# Output of a DFT surrogate for possibly hypothetical materials (not first-principles results)

Compound, Space group, System, Theory, Remark, Result
"amorphous aluminum tantalum titanium hafnium oxide (Ta/(Al+Ta+Ti+Hf) = 0.3, Ti/(Al+Ta+Ti+Hf) = 0.12, Hf/(Al+Ta+Ti+Hf) = 0.05)", -, -, ML-r2SCAN+rVV10, a learned potential made the glass, tensile modulus 128 GPa
amorphous Bi36Sb19Te38Ni7, -, -, ML-r2SCAN with HSE06's shift, a learned potential made the glass; this method failed a lab check, predicted Tauc gap 0.75 eV
"GaAsSb (Sb content 62.5%)/In0.3125Al0.6875As0.625P0.375 heterostructure, (001) orientation, at the in-plane lattice constant of GaSb", -, -, ML-HSE06 with spin–orbit coupling, this method failed a lab check, VBM of GaAs0.375Sb0.625 relative to In0.3125Al0.6875As0.625P0.375 0.68 eV
P2/c MgWO4(010) on Pm-3m BaSnO3(100), -, -, ML-r2SCAN+rVV10 with HSE06 band edges, -, VBM of MgWO4 relative to BaSnO3 -1.13 eV
"amorphous tantalum niobium silicon oxide (Nb/(Ta+Nb+Si) = 0.17, Si/(Ta+Nb+Si) = 0.11)", -, -, ML-r2SCAN with HSE06's shift, a learned potential made the glass; this method failed a lab check, predicted Tauc gap 4.52 eV
MnGeSb, "Immm, no. 71", -, ML-PBEsol, -, bulk resistivity at room temperature 52 μΩ-cm
Ba2GeTe2S2, "P21/m, no. 11", "(100) face, from the bulk band edges", ML-r2SCAN+rVV10, -, ionization potential 4.87 eV
TiHgWI2O10, "I41/amd, no. 141", -, ML-r2SCAN+U, -, hole effective mass 2.75 m₀
LuFeC, P42/mmc, -, ML-r2SCAN, -, E_form -0.31 eV/atom
elemental manganese, "I-43m, no. 217", N at infinite dilution, ML-r2SCAN, -, heat of solution ΔH_sol from the pure element -0.43 eV
pyrochlore TlTaO3, -, (100) face, ML-r2SCAN, -, γ_surf 0.71 J m⁻²
PbHf(BO3)2, R-3c, O vacancy, "an ML model of the study of a defect (r2SCAN, against HSE06's band edges)", further charges may be stable, E_f(defect) at E_F = (E_V + E_C)/2 for the most favorable chemical potentials 2.26 eV
EuCr2Si2, "P-3m1, no. 164", -, ML-HSE06, -, predicted E_gap 0.00 eV
CuIrAsO6, "P-31c, no. 163", -, ML-r2SCAN, -, plasma frequency 1.22 eV
interface between YCu5 and AlGaSb2 (110), -, -, ML-r2SCAN with HSE06 band edges, this method failed a lab check, barrier height Φ_Bn 0.31 eV
BaSnWO6, "P312, no. 149", -, ML-r2SCAN, -, static relative permittivity 15.7
vanadium metal, "Im-3m, no. 229", Sc at infinite dilution, ML-r2SCAN, -, heat of solution ΔH_sol from the pure element 1.41 eV
Th2Fe5S3, "P4/mbm, no. 127", -, ML-r2SCAN, -, E_form -0.74 eV/atom
interface between PtSn2 and InP (110), -, -, ML-r2SCAN with HSE06 band edges, this method failed a lab check, barrier height Φ_Bn 0.43 eV
SrNi2F6, "P-31m, no. 162", (10-11) face, ML-r2SCAN+U, -, ionization potential 7.17 eV
Ti2V3B6, Cmmm, (001) surface, ML-r2SCAN, -, γ_surf 3.70 J m⁻²
Sr2ScGaSe5, "Cmc21, no. 36", -, ML-r2SCAN and r2SCAN+rVV10, -, high-frequency dielectric constant 6.34
"amorphous SiZrAlON (27.3 at.% Si, 5.5 at.% Zr, 4.1 at.% Al, 45.4 at.% O and 17.7 at.% N)", -, -, ML-r2SCAN, a learned potential made the glass, static relative permittivity ε_r 7.37
Bi2O3, Pbcn, "Ni on Bi's site, in the growth that favours it most", ML-r2SCAN with HSE06 band edges, further charges may be stable, formation energy with the Fermi level at midgap 1.39 eV